Surrogate-model predictions

strontium chloride (111)/HfPdSn(110) | surrogate r2SCAN+rVV10 | work of separation 0.78 J/m²
Ti3Se4(10-10)/Y4C5(010) | surrogate r2SCAN+rVV10 | work of separation 2.33 J/m²
niobium arsenide (101)/BaAgP(0001) | surrogate r2SCAN+rVV10 (remark: this method failed a lab check: work of separation) | work of separation 0.99 J/m²
potassium magnesium hydride (110)/ZrGeTe4(010) | surrogate r2SCAN+rVV10 | work of separation 0.54 J/m²